Output of a DFT surrogate (not calculations)

formula; space group; method; result
Cu8Mg2Ca4Si3P3; No. 147; ML-r2SCAN meta-GGA; plasma frequency 3.41 eV
CaPd2Zn2; I4/mmm; ML-r2SCAN meta-GGA; plasma frequency 5.22 eV
ZnIr2Hf; No. 225; ML-r2SCAN meta-GGA; plasma frequency 2.13 eV
MoCu2; Cmcm; ML-r2SCAN, from the Fermi surface; average unscreened plasma frequency 5.01 eV